Machine-learning estimates, not calculations

Compound  Space group  System  Theory  Remark  Result
theta-Al2O3  -  Sc-Hf pair (Sc_Al–Hf_Al)  ML-hybrid DFT (HSE06)  -  binding energy (positive if they attract) (Hf_Al(-1) + Sc_Al(0) → Hf_Al–Sc_Al(-1)) 0.61 eV
bixbyite In2O3  Ia-3  S on O's site next to interstitial H  ML-hybrid DFT (HSE06)  shallow levels aren't counted  transition level above valence band (+7/+5) 0.38 eV
InGaZnO4  P2/m  Si-Re pair (Si_Zn–Re_Ga), an ordered alloy  estimated hybrid DFT (HSE06)  shallow levels aren't counted  transition level above valence band (+3/+2) 2.2 eV
A-La2O3  -  Re-C pair (Re_La–C_O)  surrogate hybrid DFT (HSE06)  -  binding energy (positive if they attract) (C_O(-2) + Re_La(-2) → C_O–Re_La(-4)) 0.87 eV
2H-WSe2  P6_3/mmc  P-Al pair (P_Se–Al_W)  ML-hybrid DFT (HSE06)  shallow levels aren't counted  transition level above valence band (0/-1) 0.38 eV
zinc-blende SiGe  F-43m  N on Ge's site next to interstitial Cr, an ordered alloy  ML-predicted hybrid DFT (HSE06)  -  binding energy (positive if they attract) (Fermi level at the conduction band's bottom) 1.42 eV
monoclinic HfO2  -  Li-H pair (Li_i–H_i)  estimated hybrid DFT (HSE06)  shallow levels aren't counted  transition level above valence band (0/-2) 5.69 eV
2H-MoS2  P6_3/mmc  Ti-Li pair (Ti_Mo–Li_Mo)  estimated hybrid DFT (HSE06)  -  binding energy (positive if they attract) (Li_Mo(0) + Ti_Mo(-1) → Li_Mo–Ti_Mo(-1)) 0.89 eV
h-BN  -  N-Ag pair (N_B–Ag_B)  estimated hybrid DFT (HSE06)  shallow levels aren't counted  transition level above valence band (0/-1) 2.42 eV
zinc-blende InP  F-43m  Fe on In's site next to Se on P's site  ML-hybrid DFT (HSE06)  -  binding energy (positive if they attract) (between neutral defects) 1.22 eV
GaN  -  Cr-vacancy pair (Cr_i–V_Ga)  ML-estimated hybrid DFT (HSE06)  shallow levels aren't counted  transition level above valence band (0/-1) 2.06 eV
rhombohedral LaAlO3  -  interstitial Sn (Sn_i) diffusion, charge state +4  ML-DFT (r2SCAN)  -  migration barrier 2.28 eV
tetragonal rutile SnO2  -  Re on Sn's site next to Zn on Sn's site  estimated hybrid DFT (HSE06)  -  binding energy (positive if they attract) (between neutral defects) 5.01 eV
GaP  -  interstitial B (B_i) diffusion, charge state +3  surrogate DFT (r2SCAN)  -  migration barrier 1.06 eV
anatase TiO2  I41/amd  Fe on Ti's site next to Mg on Ti's site  ML-hybrid DFT (HSE06)  -  binding energy (positive if they attract) (Fe_Ti(-1) + Mg_Ti(-2) → Fe_Ti–Mg_Ti(-3)) -0.17 eV
alpha-quartz SiO2  P3_221  P-N pair (P_O–N_O)  ML-predicted hybrid DFT (HSE06)  -  binding energy (positive if they attract) (N_O(+1) + P_O(+2) → N_O–P_O(+3)) 2.66 eV
4H-SiC  -  Mo–vacancy pair moving on the Si sublattice, charge state -2  ML-DFT (r2SCAN)  -  migration barrier 3.93 eV
ordered Hf0.5Zr0.5O2  Pc  N-Zn pair (N_i–Zn_Zr), an ordered alloy  ML-hybrid DFT (HSE06)  -  binding energy (positive if they attract) (Zn_Zr(-2) + N_i(+2) → Zn_Zr–N_i(0)) 1.73 eV
diamond (C)  -  Re-Ge pair (Re_C–Ge_C)  ML-predicted hybrid DFT (HSE06)  -  binding energy (positive if they attract) (between neutral defects) -0.38 eV
Si  -  Fe-Cr pair (Fe_i–Cr_i)  ML-hybrid DFT (HSE06)  shallow levels aren't counted  transition level above valence band (+1/0) 1.03 eV
α-SnO  -  Si-Si pair (Si_O–Si_O)  surrogate hybrid DFT (HSE06)  shallow levels aren't counted  transition level above valence band (+2/+1) 0.4 eV
AlN  -  S-In pair (S_N–In_Al)  ML-estimated hybrid DFT (HSE06)  shallow levels aren't counted  transition level below conduction band (+1/0) 0.58 eV
bixbyite Y2O3  -  interstitial B (B_i) diffusion, charge state +3  ML-DFT (r2SCAN)  -  migration barrier 1.89 eV
beta-Ga2O3  -  Fe-Cl pair (Fe_i–Cl_O)  surrogate hybrid DFT (HSE06)  -  binding energy (positive if they attract) (Fermi level at the host's own trapped hole's level) -0.84 eV